Machine-learning estimates (not calculations)

orthorhombic ordered Ni2Te4I0.6Cl0.4 (Pmmn) by ML-r2SCAN+rVV10 => energy of formation -0.25 eV/atom